Neural-network predictions for materials that may not exist (not first-principles results).

trigonal SbSe [P3], absolute temperature 300 K | ML-r²SCAN+rVV10 | constant-volume heat capacity: 1.35 MJ/(m³ K)